Surrogate-model predictions

surrogate r2SCAN+rVV10 predicts that trigonal Ta2C(01-11) deposited on cubic LaS(100) has an ideal work of separation (W_sep) of 1.74 J/m2.